{"compound": "ML BiOBr/IrTe2 interface", "method": "ML-r2SCAN+rVV10 with HSE06 band edges", "remark": "this method failed a lab check", "electron barrier [eV]": 0.2}
{"compound": "monoclinic ZrPdF7", "space_group": "No. 4", "method": "ML-r2SCAN0", "static dielectric constant": 8}
{"compound": "orthorhombic C5H5YBrN3O3", "space_group": "No. 18", "system": "V_{N} defect", "method": "ML-hybrid DFT (HSE06)", "remark": "further charges may be stable", "transition level above valence band (+1/0) [eV]": 1.9}
{"compound": "trigonal Co3Sm3Rb2Cs6Te8", "space_group": "No. 156", "method": "ML-r2SCAN+rVV10", "formation energy [eV/atom]": -1.1}
{"compound": "trigonal ReHfCsN4", "space_group": "No. 147", "method": "ML-r2SCAN+rVV10", "shear modulus [GPa]": 19}
{"compound": "orthorhombic NbCsF6", "space_group": "No. 25", "method": "ML-DFT (r2SCAN)", "hole mass [m_e]": 24}
{"compound": "monoclinic ordered SrSe0.2Te0.8(101) slab", "space_group": "No. 12", "system": "from the bulk band edges", "method": "ML-r2SCAN+rVV10", "ionization potential [eV]": 4.6}
{"compound": "tetragonal Au4SnNbTi2Sc", "space_group": "No. 99", "method": "ML-DFT (r2SCAN)", "bulk modulus [GPa]": 136}
{"compound": "tetragonal InCsTe2", "space_group": "No. 140", "method": "ML-DFT (r2SCAN)", "electron effective mass [m_e]": 0.3}
{"compound": "Co2AuGa4", "space_group": "R-3m", "method": "ML-DFT (r2SCAN)", "bulk modulus [GPa]": 125}
{"compound": "tetragonal S(310) slab", "space_group": "No. 142", "method": "ML-r2SCAN+D4", "ionization potential [eV]": 5.8}
{"compound": "triclinic MoCaF6", "space_group": "No. 2", "method": "ML-r2SCAN+U and HSE06", "electronic permittivity": 2.1}